Values estimated by a neural network for real and hypothetical materials:

Formula & Symmetry & Functional & Result \\
\hline
nickel silver molybdenum chloride NiAg2Mo3Cl13 & C2/m & ML-r2SCAN+U+rVV10 & energy offset of the next same-spin conduction band 0.05 eV \\
cubic CuI(110) on a HoS(100) substrate & - & ML-r2SCAN+rVV10 & shortest distance across the interface 2.62 Å \\